{"compound": "BiMnCrO6", "space_group": "P42nm, no. 102", "system": "evaluated at temperature T = 300 K", "method": "ML-r2SCAN+U", "isotope-pure lattice thermal conductivity (LTC) [W/(m K)]": 15.1}